crystal	space group	system	functional	remark	result
AuCu3/6H-SiC(000-1)	-	-	ML-r²SCAN with HSE06 band edges	this method failed a lab check	electron barrier height 1.15 eV
LaMnCuSi2	I-4m2, no. 119	-	ML-r²SCAN	-	ΔEf -0.61 eV/atom
AgCrHfS4	P2/m, no. 10	Mg dopant on an Ag site	ML-r²SCAN with HSE06 band edges	further charges may be stable	(+/0) thermodynamic transition level above the valence band edge 1.52 eV
Fm-3m Ar(110) on P2/c ScTaO4(010)	-	-	ML-r²SCAN+rVV10 with HSE06 band edges	-	valence band step from ScTaO4 to Ar -3.17 eV
a-Ge21Sb27Se52 (at.%)	-	-	ML-r²SCAN+D3	a learned potential made the glass	per-atom formation energy -0.13 eV/atom
Sb3ScO6(10-11)	R-3, no. 148	from the bulk band edges	ML-HSE	-	ionisation energy 5.86 eV
P-6m2 WN(0001)/R-3m Ba3V2O8(01-12)	-	-	ML-r²SCAN+rVV10 with HSE06 band edges	this method failed a lab check	electron barrier height 1.12 eV
RaSeO4	P21/c, no. 14	-	ML-r²SCAN	-	hole effective mass 8.6 m₀
DyGaI3Br	P21/c	-	ML-r²SCAN+rVV10	-	hole effective mass 1.46 m₀
Ca0.5Pb0.5ZrO3–Ba0.5Ca0.5Zr0.75Ge0.25O3 heterointerface, coherently strained to (001)-oriented Ba0.5Sr0.5Zr0.75Hf0.25O3	-	-	an ML model of a dielectric-dependent hybrid+SOC	this method failed a lab check	valence band step from Ba0.5Ca0.5Zr0.75Ge0.25O3 to Ca0.5Pb0.5ZrO3 1.28 eV
CoMo3(PO4)4	P1	-	ML-r²SCAN+U	-	shear modulus 40.9 GPa
Lu4Hf3O12	R-3, no. 148	O vacancy (v_O) diffusion, ion charge: 2, path: the easiest	ML-r²SCAN on a learned potential's paths	-	migration barrier Em 0.71 eV
InAsP (37.5% P)–Cd0.75Mg0.25S0.5Se0.5 heterointerface, coherently strained to (110)-oriented Hg0.1875Cd0.8125S	-	-	ML-HSE06+SOC	this method failed a lab check	conduction band step from InAs0.625P0.375 to Cd0.75Mg0.25S0.5Se0.5 0.20 eV
Sr2GaCu2Sn3Pt5	P4/mbm, no. 127	-	ML-r²SCAN	-	K0 111 GPa
Sr3Al11Sb8Ir3	R-3	-	ML-r²SCAN	-	ΔEf -0.57 eV/atom
ZrTa4SiO14	P4mm, no. 99	-	ML-r²SCAN+rVV10	-	shear modulus 94 GPa
CsCuRhF6	Imma, no. 74	-	ML-r²SCAN	-	ΔEf -2.17 eV/atom
a-As6Te36Se4S54 (at.%)	-	-	ML-r²SCAN+rVV10	a learned potential made the glass	density (d) 3.93 g/cm³
HfV4AlGaC3(11-20)	R3m, no. 160	-	ML-r²SCAN	-	surface formation energy 2.37 J m-2
FeRb2Se2S2	C2	-	ML-r²SCAN	-	static dielectric constant ε0 8.2
NaYSeS(11-20)	R3m, no. 160	-	ML-r²SCAN+rVV10	-	surface formation energy 0.89 J m-2
AlTi3N5(041)	Pbam, no. 55	-	ML-r²SCAN	-	electron work function 4.70 eV
Ge2H33C8I9N24	Pc, no. 7	-	ML-HSE	-	electronic contribution to the dielectric constant 3.40
crystalline NbHfC2 on amorphous Al2O3 with 7 O/nm² between them	-	-	ML-r²SCAN	a learned potential made the glass	rigid work of separation 1.83 J m-2
monolayer MoTe2 on NiSi2(110)	-	-	ML-r²SCAN+rVV10 with HSE06 band edges	this method failed a lab check	electron barrier height 0.81 eV
InGaAs (56.25% In)–Al0.0625Ga0.9375As0.4375Sb0.5625 heterointerface, coherently strained to (001)-oriented GaSb	-	-	ML-HSE06+SOC	this method failed a lab check	conduction band step from In0.5625Ga0.4375As to Al0.0625Ga0.9375As0.4375Sb0.5625 0.46 eV
I4/mmm Bi2O2Se(112) on I4/mmm Bi2O2Se(103)	-	-	ML-r²SCAN+rVV10 with HSE06 band edges	-	valence band step from the substrate to the film 0.07 eV
solid solution of mercury in tungsten at a temperature of 850 K	-	-	ML-r²SCAN	-	grain-boundary segregation free energy ΔG_seg -1.73 eV
TaNi2Co	Pmn21	neutral Ni vacancy, Ni-rich	ML-r²SCAN	-	energy of formation 1.93 eV
Ni13Al4Sb2Si2O28	P21/m, no. 11	-	ML-r²SCAN+U	-	K0 182 GPa
Eu2Ni2SiC	Immm	-	ML-r²SCAN, quasi-harmonic to first order	-	mean linear thermal expansion coefficient at 300 K from r2SCAN 9.4 ×10⁻⁶ K⁻¹
a-Ta49Sb28Te12Se11 (at.%)	-	-	ML-r²SCAN+rVV10	a learned potential made the glass	E 68 GPa